A fitted model's guesses for known or invented materials (not first-principles results):

monoclinic MnC13Si17P (No. 6) by ML-DFT (r2SCAN) → estimated VBM–CBM gap 0.08 eV
orthorhombic Ca14Y7Zr3Sb7N32 (No. 31) by ML-DFT (r2SCAN) → conduction-band effective mass 0.55 m_0
hexagonal RuTaO4 (No. 189), (11-21) slab by ML-DFT (r2SCAN) → Ead of F using r²SCAN -1.21 eV
Lu2O3(110) [Ia-3] with a RuAl(100) [Pm-3m] overlayer by ML-r²SCAN+rVV10 with HSE06 band edges (remark: this method failed a lab check) → barrier height ΦBn 2.21 eV
rhombohedral NiPt (No. 166), (01-12) slab by an ML model of the study of adsorption in HSE06+D4 (starting from r²SCAN's structures) → energy of adsorption of H2O from the D4-corrected HSE06 hybrid functional -0.60 eV
AcOBr(001) [P4/nmm] deposited on Cr3C(010) [Pnma] by ML-r²SCAN+rVV10 (remark: this method failed a lab check) → work per unit area to separate the interface into two free surfaces 1.17 J/m^2
rhombohedral CaSiF6 (No. 166), Al_Si defect by ML-r²SCAN with HSE06 band edges (remark: further charges may be stable) → (0/-1) charge transition level above the VBM 2.65 eV
K(110) on LaInO3(010) (orthorhombic perovskite structure) by ML-r²SCAN+rVV10 (remark: this method failed a lab check) → reversible work per unit area to separate the interface into two free surfaces 1.63 J/m^2
Cd2SeI2 (Cmc21) by ML-DFT (r2SCAN) → formation enthalpy -0.69 eV/atom
Na0.5K0.5SbO3/LaSc0.75Al0.25O3 interface on Ba0.5Pb0.5TiO3(001) by an ML model of a dielectric-dependent hybrid + SOC (remark: this method failed a lab check) → conduction band offset ΔEc (positive if lower in K0.5Na0.5SbO3) 3.95 eV
YbGdMn2O6 (P3) by ML-r²SCAN+U → shear modulus 75 GPa
Mn (I-43m), dilute Sn solute by ML-DFT (r2SCAN) → heat of solution ΔH_sol from the pure element -0.26 eV
trigonal RbLu(SeO4)2 (No. 147), Rb–Lu exchange defect, charge: 0 by ML-DFT (r2SCAN) → total energy change on exchanging the positions of two nearby atoms 3.72 eV
TaMnCo (Imma) by ML-DFT (r2SCAN) → formation enthalpy -0.13 eV/atom
3C-Ag, single iridium impurity atom by ML-DFT (r2SCAN) → heat of solution ΔH_sol from the pure element 1.64 eV
glassy Sr0.33C0.35H0.32 (mass density 2.379 g cm⁻³) by ML-r²SCAN+rVV10 (remark: a learned potential made the glass) → elastic modulus 67 GPa